| Compound | Functional | Energy per unit area to separate the interface into unrelaxed slabs [J/m2] |
|---|---|---|
| Td-MoTe2/PdS2 monolayer | ML-r2SCAN+rVV10 | 0.28 |